# Neural-network predictions for possibly hypothetical materials (not simulated directly)

1. amorphous Hf56Ga26Te18 oxide: ML-r²SCAN+rVV10 (remark: a learned potential made the glass) Young's modulus (Y) 110 GPa
2. glassy Ga₀.₅₈Te₀.₂₂Al₀.₂: ML-r²SCAN+rVV10 (remark: a learned potential made the glass) Young's modulus (Y) 61 GPa